Estimates from a network trained on simulations for known or invented materials (not calculations).

Calculations on Ba2RhSn2 (No. 164) with ML-r²SCAN yield a predicted band gap E_g of 0.00 eV.